The following values are all machine-learning estimates of the named functional's results, rather than calculations or measurements. Some random noise has been added.

At the estimated HSE06 level, the binding energy for a pair of adjacent defects in In0.5Ga0.5As, with In and Ga in alternate (001) planes (the real alloy is mostly random) comprising interstitial W and a single In vacancy (remark: all defects neutral) is about 3.30 eV.
With estimated HSE06, the pairing energy (isolated neutral defects minus neutral pair, positive if bound) for an interstitial Mo atom adjacent to Ti at an interstitial site in bulk 2H-MoS2 is 0.80 eV.
Checked the estimated HSE06 binding energy for zinc-blende ZnS with Cl at a site normally held by S sitting right next to the Zr_i defect (remark: all defects neutral) and got about 0.64 eV.
Note that the estimated HSE06 neutral complex binding energy for a single Sr atom replacing Ga in the first coordination shell of an extra vanadium atom between lattice sites in wurtzite GaN is 3.55 eV.
For the binding energy (energy released when two neutral defects form a neutral pair) for the nearest-neighbour pair of an extra Ag atom between lattice sites and an extra vanadium atom between lattice sites in BN (F-43m), the estimated HSE06 value is 2.92 eV.
